Estimates from a network trained on simulations for real and hypothetical materials

## KBa11Ru4H24O3F (Pm, monoclinic), Ca-for-Ba substitution (CaBa)
ML-r2SCAN with HSE06 band edges results
remark: further charges may be stable
acceptor level (0/−1) above E_v: 3.26 eV

## Mg2Zn2SbAsO8 (P-1, triclinic)
ML-r2SCAN and PBEsol+U results
static ε_r: 11.2

## Gd3AlO6 (Cmc21)
ML-HSE06, on the structure from r2SCAN+U results
high-frequency dielectric constant: 3.68

## SiC (R3m, rhombohedral), N-for-Si substitution (NSi)
ML-r2SCAN with HSE06 band edges results
remark: further charges may be stable
donor level (+1/0) above E_v: 1.50 eV

## CuBa(CO)4 (Cmcm)
ML-r2SCAN+rVV10 results
m_h: 3.02 m0

## amorphous silicon magnesium oxynitride (Si0.75Mg0.25O0.875N0.583)
ML-r²SCAN results
remark: a learned potential made the glass
predicted E_g (with band tails): 3.38 eV

## LiCa2AlGe2 (Pnma), (201) surface, from the bulk band edges
ML-r²SCAN results
IP: 3.15 eV

## Ge2ON2 (C2/c, monoclinic), temperature: 300
ML-r²SCAN results
isotropic average of the lattice thermal conductivity tensor at 300 K without isotopic disorder (phonon Boltzmann equation, r2SCAN meta-GGA): 27.6 W/m·K

## Ca18ScIn4Ni3Pt6 (P-6m2, hexagonal)
ML-HSE results
predicted band gap: 0.00 eV

## a-Na0.77P0.23Ox
ML-r2SCAN+rVV10 results
remark: a learned potential made the glass
energy of formation: -2.29 eV/atom

## amorphous Y68La29Ta3 oxide
ML-r2SCAN+rVV10 results
remark: a learned potential made the glass
energy of formation: -3.75 eV/atom

## Tm3Zn3Ga6FeCo3(11-20) slab (R3m, rhombohedral)
ML-r²SCAN results
surface energy σ: 1.41 J/m^2